# Neural-network predictions for known or invented materials (not calculations)

Calculations on Na₄B₂O₅ [C2/c] with ML-DFT (r2SCAN) yield a static dielectric constant of 5.8.

Calculations on the tetragonal Sr₂TiO₄(001)/cubic InAs(100) interface with ML-r²SCAN+rVV10 with HSE06 band edges yield a valence offset (film less substrate) of -2.6 eV.

With ML-hybrid DFT (HSE06), we obtain for LaAl₃O₆ [C2/c] an estimated band gap of 5.8 eV.

With ML-DFT (r2SCAN), we obtain for Sn4O7F [Imm2] a bulk modulus of 159 GPa.

With ML-DFT (r2SCAN), we obtain for K4Pr2Se2As5 [C2/m] a bulk modulus of 29 GPa.

With ML-DFT (r2SCAN), we obtain for AgSn4(AsO4)3 [C2/c] an estimated band gap of 2.8 eV.

Calculations on BaLaIn₂ [P4/mmm] with ML-DFT (r2SCAN) yield a phonon-limited resistivity at 300 K of 52 μΩ cm.

Calculations on SrMg₃(P₂O₇)₂ [P2₁/c] with ML-DFT (r2SCAN) yield an electron effective mass of 0.5 electron masses.